Estimated by a model fitted to DFT

monoclinic HfO2, P substituting for O immediately neighbouring Lu occupying one Hf site by ML-estimated HSE06 (remark: shallow levels aren't counted) => thermodynamic charge transition level (+2/+1) from the valence band 2.64 eV